Machine-learning estimates, not calculations

1. tetragonal CoPt(100)/CsCl-type PrHg(111) interface: ML-predicted r2SCAN+rVV10 work per unit area to separate the interface into two free surfaces 3.8 J/m2
2. orthorhombic Ag<sub>3</sub>AsS<sub>4</sub>(010)/trigonal CaI<sub>2</sub>(0001) interface: ML-predicted r2SCAN+rVV10 work per unit area to separate the interface into two free surfaces 0.2 J/m2
3. Fm-3m TiN(100) on Pmn21 Cu2CdSiS4(010): ML-predicted r2SCAN+rVV10 (remark: this method failed a lab check: work of separation) work per unit area to separate the interface into two free surfaces 0.7 J/m2
4. trirutile ZnSb<sub>2</sub>O<sub>6</sub>(100)/rock-salt NaH(100) interface: ML-predicted r2SCAN+rVV10 work per unit area to separate the interface into two free surfaces 0.7 J/m2
5. tetragonal ZrAl<sub>3</sub>(001)/hexagonal WN(10-10) interface: ML-predicted r2SCAN+rVV10 work per unit area to separate the interface into two free surfaces 2.9 J/m2
6. fcc Al(111)/columbite MgNb<sub>2</sub>O<sub>6</sub>(100) interface: ML-predicted r2SCAN+rVV10 (remark: this method failed a lab check: work of separation) work per unit area to separate the interface into two free surfaces 0.9 J/m2
7. Cmcm Ta3N5(001) on I4/mmm RbAgO(110): ML-predicted r2SCAN+rVV10 work per unit area to separate the interface into two free surfaces 1.6 J/m2
8. L12 VRh<sub>3</sub>(110)/rhombohedral LiPb(10-11) interface: ML-predicted r2SCAN+rVV10 work per unit area to separate the interface into two free surfaces 2.8 J/m2